This document contains no calculations or measurements, only machine-learned estimates of what each named method would give. Some random noise has been added.

Next is the nearest-neighbour pair of substitutional calcium on the Mo site and one fluorine atom adsorbed on the sheet in 1L molybdenum diselenide, where ML-estimated HSE06 puts the pair dissociation energy (energy needed to split the neutral pair into isolated neutral defects) at 1.33 eV.
The predicted binding energy (cost of moving the two defects far apart, all species neutral) for the magnesium-on-W substitution and the arsenic-on-Se substitution side by side in 1L tungsten diselenide, using ML-estimated HSE06, is about 1.2 eV.
This section concerns the Pt_Ga–Cuᵢ complex in wurtzite GaN, whose complex binding energy (neutral defects, positive means attraction) in ML-estimated HSE06 is 1.84 eV.
The short answer is that the ML-estimated HSE06 binding energy for neutral defects (positive means attraction) for Bi on O's site next to H on O's site in ZrSiO4 (I41/amd) is -0.50 eV.
For reference, the ML-estimated HSE06 binding energy Eb (neutral defects, energy released on pairing) for the F-Sn pair (F_{O}–Sn_{Ti}) in rutile (titanium dioxide) is about 0.7 eV.
Density functional theory with ML-estimated HSE06 puts the binding energy (positive if they attract) (between neutral defects) for Sb on N's site next to Sb on N's site in h-BN (P63/mmc) at 1.1 eV.
[ML-estimated HSE06] The binding energy (positive if they attract) (between neutral defects) for Se on O's site next to interstitial Ru in HfO2 (Pca21) is 0.7 eV.
Using ML-estimated HSE06, we find that the pair binding energy (neutral defects, positive = bound) for the As-Cl pair (As_C–Cl_C) in 4H-SiC is about 0.5 eV.
In the case of a Si–Ba defect pair (SiS–BaW) in 2H-tungsten disulfide (P63/mmc, no. 194), the association energy for neutral defects (positive if bound) from ML-estimated HSE06 is 1.35 eV.
For the E$_b$ for neutral defects (positive if bound) of the B interstitial adjacent to the vanadium interstitial in zinc-blende SiC, ML-estimated HSE06 yields about 1.7 eV.
[ML-estimated HSE06] The binding energy (positive if they attract) (between neutral defects) for the As–Li complex (As_O–Liᵢ) in tetragonal SrTiO₃ is 2.5 eV.
Entry for Cl on O's site next to interstitial Li in rutile GeO2 (P42/mnm): ML-estimated HSE06 binding energy (positive if they attract) (between neutral defects) = about -0.24 eV.
At the ML-estimated HSE06 level, the Eb (neutral defects, > 0 is attractive) for phosphorus at the hafnium position complexed with silver at an interstitial site in monoclinic hafnium oxide is 2.14 eV.
With exchange and correlation described by ML-estimated HSE06, the binding energy Eb (> 0 is attractive) for neutral pair from neutral constituents for a copper substitutional on indium adjacent to a hafnium substitutional on gallium in CuAu-type In0.5Ga0.5As (ordered alloy) is 0.9 eV.
Within the ML-estimated HSE06 approximation, the binding energy for the tungsten-on-Mo substitution and one chromium atom in place of a host Mo atom in adjacent positions in the 1L molybdenum disulfide lattice (remark: all defects neutral) takes the value about 1.03 eV.
